Mg2Sn2SbN3 (Pna21) by ML-r2SCAN => directionally averaged lattice thermal conductivity κl at 300 K for a monoisotopic composition (Peierls–Boltzmann equation, r2SCAN) 13.8 W m-1 K-1
CuScO₂(112̄2)/YScO₃(001) junction by ML-r2SCAN+rVV10 (remark: this method failed a lab check) => ideal work of separation (W_sep) 2.15 J/m^2
InNbO3 (C2/m) by ML-r2SCAN (remark: without LO-TO splitting) => ω_max(Γ) 859 1/cm
Ga(010) bonded to δ-MoN-type MoN(0001) by ML-r2SCAN+rVV10 (remark: this method failed a lab check) => separation work 2.39 J/m^2
BaGa₂Te₄ (P4/nbm) by ML-r2SCAN => electronic part of the relative permittivity at the r²SCAN level 7.41
Sr₄Tl₆O₁₃ (Iba2) by ML-HSE06 with spin-orbit coupling where it matters, over all directions => average electron effective mass 0.30 m0
NbNi₆Ag (P6̄m2) by ML-r2SCAN => elastic shear modulus 78 GPa
TiGa₃ on top of GaN(0001) by ML-r2SCAN with HSE06 band edges (remark: this method failed a lab check) => electron barrier height 0.56 eV
PdOSr (I41/amd) by ML-r2SCAN+U => average electron effective mass 0.55 m0
LaCoPN (P4/nmm) by ML-r2SCAN => bulk modulus B0 160 GPa
Cu₂Hg₂SnSe₅ (Cc) by ML-r2SCAN+rVV10 => E_f -0.28 eV atom⁻¹
boron carbide (R3̄m), P(C) by ML-r2SCAN with HSE06 band edges (remark: further charges may be stable) => (+/0) donor level above the valence band 1.60 eV